Rough figures, taken from calculations and perturbed at random

Crystal, Symmetry, System, Method, Remark, Result
YF3, Pnma, "Fe migration by the interstitial mechanism, orthorhombic, charge +3, unpaired electrons: 5", approximate HSE06, -, barrier to migration in the [0 1 0] direction 1.58 eV
bixbyite indium(III) oxide, -, substitutional Al on the In site adjacent to substitutional N on the O site, approximate HSE06, the host may rearrange around Al_In–N_O(+3), triple donor level (+3/+2) above Ev 0.99 eV
4H-SiC, P63mc, As on Si's site next to O on C's site, approximate HSE06, -, "E_bind (EF at the VBM, energy cost of separating the pair) -1.65 eV"
beta-gallium(III) oxide, -, substitutional Ca on the Ga site adjacent to substitutional Cl on the O site, approximate HSE06, -, "E_bind (EF at the CBM, energy cost of separating the pair) 0.45 eV"